Estimates, from a fitted model

Cu₂Ga₂Te₅ -> ML-estimated linear coefficient of thermal expansion: 7.6 10⁻⁶/K